Machine-learning estimates, not calculations

| crystal | theory | remark | result |
|---|---|---|---|
| Fm-3m PbSe(110) on P63mc CdSe(11-20) | ML-predicted r2SCAN+rVV10 | - | interface separation energy 0.41 J m⁻² |
| Fm-3m HoAs(100) on Pm-3m LiTl(110) | ML-predicted r2SCAN+rVV10 | - | interface separation energy 0.98 J m⁻² |
| Im-3m W(110)/Fm-3m KCl(100) interface | ML-predicted r2SCAN+rVV10 | this method failed a lab check: work of separation | interface separation energy 0.34 J m⁻² |
| Pm-3n Nb3Sn(100) on I4/mcm Co2B(211) | ML-predicted r2SCAN+rVV10 | - | interface separation energy 3.9 J m⁻² |
| P4/mmm SrNb4O6(001)/Fm-3m PbS(100) interface | ML-predicted r2SCAN+rVV10 | this method failed a lab check: work of separation | interface separation energy 1.21 J m⁻² |
| Sb(0001)/NiGe(111) stack | ML-predicted r2SCAN+rVV10 | this method has passed no lab check, and failed one on pairs that react | work of interfacial separation per unit area 0.85 J m⁻² |
| P6_3/mcm Zr5Ge3(10-10)/R-3m NaLuS2(10-14) interface | ML-predicted r2SCAN+rVV10 | this method failed a lab check: work of separation | interface separation energy 1.61 J m⁻² |
| P-31m CaSb2O6(11-20)/R-3m CdCl2(0001) interface | ML-predicted r2SCAN+rVV10 | - | interface separation energy 0.24 J m⁻² |
| Pm-3m YPt3(110)/Fd-3m PrPt2(110) interface | ML-predicted r2SCAN+rVV10 | - | interface separation energy 4.21 J m⁻² |
| Pmmn Ag3Sn(100)/Fd-3m LiZn(110) interface | ML-predicted r2SCAN+rVV10 | - | interface separation energy 1.91 J m⁻² |
| P3_112 V6C5(0001)/Fd-3m Si(111) interface | ML-predicted r2SCAN+rVV10 | this method failed a lab check: work of separation | interface separation energy 3.37 J m⁻² |
| Mo(110) on Ta3N5(011) (pseudobrookite structure) | ML-predicted r2SCAN+rVV10 | this method failed its lab check | work of interfacial separation per unit area 2.46 J m⁻² |
| R-3m YOF(0001) on C2/c Bi2Ti4O11(201) | ML-predicted r2SCAN+rVV10 | - | interface separation energy 0.76 J m⁻² |
| Pm-3n Nb3Au(111)/F-43m CuCl(111)A interface | ML-predicted r2SCAN+rVV10 | this method failed a lab check: work of separation | interface separation energy 2.43 J m⁻² |
| I4_1md NbP(103)/P6_3/mmc NiSb(10-10) interface | ML-predicted r2SCAN+rVV10 | - | interface separation energy 1.46 J m⁻² |
| Fm-3m LaSb(100)/Fm-3m CaF2(111) interface | ML-predicted r2SCAN+rVV10 | this method failed a lab check: work of separation | interface separation energy 0.45 J m⁻² |